Values estimated by a neural network for possibly hypothetical materials (not calculations).

hexagonal Ti₂AlC(0001) on tetragonal AlInAs₂(100) [zincblende (110)], coincidence cell 2
functional: ML-r2SCAN+rVV10 with HSE06 band edges
remark: this method failed a lab check
Schottky barrier Φ_n: 0.35 eV